{"formula": "orthorhombic Sr₂Pd₄Zn₅", "sg": "Fmmm, orthorhombic", "xc": "ML-r2SCAN meta-GGA", "Drude plasma energy ħΩ_p [eV]": 3.9}
{"formula": "orthorhombic PtAg₅In₂", "sg": "Immm, orthorhombic", "xc": "ML-r2SCAN meta-GGA", "Drude plasma energy ħΩ_p [eV]": 6.6}
{"formula": "hexagonal CaZnAl₉", "sg": "P6₃/mmc, hexagonal", "xc": "ML-r2SCAN meta-GGA", "Drude plasma energy ħΩ_p [eV]": 5.7}
{"formula": "orthorhombic MnCu₆Ag₁₂Au₄", "sg": "Pmma, orthorhombic", "xc": "ML-r2SCAN meta-GGA", "Drude plasma energy ħΩ_p [eV]": 6.1}
{"formula": "monoclinic LaZnIn₄", "sg": "P2₁/m, monoclinic", "xc": "ML-r2SCAN meta-GGA", "Drude plasma energy ħΩ_p [eV]": 4.4}
{"formula": "hexagonal NbV₆In₆", "sg": "P6/mmm, hexagonal", "xc": "ML-r2SCAN meta-GGA", "Drude plasma energy ħΩ_p [eV]": 1.9}
{"formula": "monoclinic LaPd₈Ag₂", "sg": "C2/m, monoclinic", "xc": "ML-r2SCAN meta-GGA", "Drude plasma energy ħΩ_p [eV]": 3.2}
{"formula": "cubic YCu₄Au", "sg": "F4̄3m, cubic", "xc": "ML-r2SCAN meta-GGA", "Drude plasma energy ħΩ_p [eV]": 3.8}